# Approximate values from a learned model for known or invented materials

Task: estimate the ML-r2SCAN and HSE06 result for Cd4Al2Sb4O17 [Fd-3m].
Answer: high-frequency dielectric constant 3.8